Machine-learning estimates, not calculations

With estimated hybrid DFT (HSE06), we obtain for the Sc-Ag pair (Sc_Hf–Ag_Hf) in ferroelectric orthorhombic hafnium oxide (remark: shallow levels aren't counted) a (3-/4-) charge transition level above the VBM of 2.1 eV.

With estimated hybrid DFT (HSE06), we obtain for the H-Zr pair (Hᵢ–Zr_Si) in β-silicon nitride (remark: shallow levels aren't counted) a (-/2-) charge transition level above the VBM of 5.16 eV.

Calculations on the Li-vacancy pair (Liᵢ–V_Ga) in gallium nitride (GaN) with surrogate hybrid DFT (HSE06) (remark: shallow levels aren't counted) yield a (+/0) charge transition level above the VBM of 0.67 eV.

Calculations on Sn on Si's site next to Zn on Si's site in α-quartz SiO2 (P3221) with surrogate hybrid DFT (HSE06) (remark: shallow levels aren't counted) yield a (-/2-) charge transition level above the VBM of 2.94 eV.